{"formula": "Cu5Mo4Ga", "sg": "P4/mmm", "xc": "ML-r2SCAN", "Poisson's ratio (μ)": 0.33}